Wherever a method is named below, the value is a machine-learned estimate of what it would give, not a calculation or measurement. Some random noise has been added.

The neutral binding energy (referenced to the two isolated neutral defects, positive if pairing is favoured) that estimated HSE06 assigns to S on the O sublattice and the H interstitial side by side in quartz-type GeO2 is -0.1 eV.
What does estimated HSE06 give for the defect binding energy (pair and separate parts all uncharged, positive means bound) of Pt at an interstitial site directly beside the S interstitial in quartz-type GeO2? about 4.6 eV.
Modelling the C_N substitutional defect adjacent to Br on the N sublattice in GaN with estimated HSE06, one finds that the neutral complex binding energy is 3.43 eV.
Here the pair binding energy (neutral charge states, negative if unbound) for the first-neighbour pair formed by a vacant O site and an interstitial S atom in Y2O3 (Ia-3) is given by estimated HSE06 as 7.91 eV.
The estimated HSE06 data give the defect-pair binding energy (all species neutral, positive for attraction) for the nearest-neighbour pair of Zn substituting for In and Te at a site normally held by O in bixbyite In2O3 as 2.3 eV.
